Machine-learning estimates, not calculations

[ML-r²SCAN+rVV10] 3C-Ag(110)/hexagonal AuSn(10-11) interface: work of separation per unit area = 1.91 J/m2
[ML-r²SCAN+rVV10] orthorhombic LaGaO3(110)/monoclinic Nb2O5(100) interface: work of separation per unit area = 1.6 J/m2
[ML-r²SCAN+rVV10] cubic RuAl(100)/orthorhombic SrCaGe(100) interface (remark: this method failed a lab check: work of separation): work of separation per unit area = 2.35 J/m2
[ML-r²SCAN+rVV10] cubic SrMg(110)/cubic Sc3InN(100) interface: work of separation per unit area = 1.42 J/m2
[ML-r²SCAN+rVV10] δ-TaNi3(001)/tetragonal YSi2(101) interface: work of separation per unit area = 3.62 J/m2
[ML-r²SCAN+rVV10] cubic PtP2(100)/PbFCl-type NdSF(001) interface: work of separation per unit area = 1.21 J/m2
[ML-r²SCAN+rVV10] CuAu(101) on BeO(10−10) (wurtzite structure) (remark: this method failed a lab check: a work of adhesion's change between two substrates): interface separation energy = 0.54 J/m2
[ML-r²SCAN+rVV10] orthorhombic Ti3B4(001)/cubic ZnSe(110) interface (remark: this method failed a lab check: work of separation): work of separation per unit area = 1.62 J/m2
[ML-r²SCAN+rVV10] rhombohedral Te4O9(0001)/cubic CdTe(111)B interface: work of separation per unit area = 0.46 J/m2
[ML-r²SCAN+rVV10] cubic ScS(100)/4H SiC(11-20) interface (remark: this method failed a lab check: work of separation): work of separation per unit area = 2.03 J/m2
[ML-r²SCAN+rVV10] orthorhombic perovskite LaCrO3(110)/trigonal GeO2(10-10) interface: work of separation per unit area = 2.5 J/m2
[ML-r²SCAN+rVV10] Pmn21 WTe2(001) on Cmcm CaSO4(001) (remark: this method failed a lab check: work of separation): work of separation per unit area = 0.23 J/m2
[ML-r²SCAN+rVV10] pyrite CoS2(100)/cubic LaCd(100) interface: work of separation per unit area = 5.17 J/m2
[ML-r²SCAN+rVV10] Pb(111) on a NbSi2(0001) substrate (remark: this method has passed no lab check, and failed one on pairs that react): interface separation energy = 1.6 J/m2
[ML-r²SCAN+rVV10] tetragonal InGaSb2(100) [zincblende (110)]/cubic KMgF3(110) interface: work of separation per unit area = 0.41 J/m2
[ML-r²SCAN+rVV10] cubic Ta3Al2C(110)/body-centered cubic Na(110) interface: work of separation per unit area = 1.37 J/m2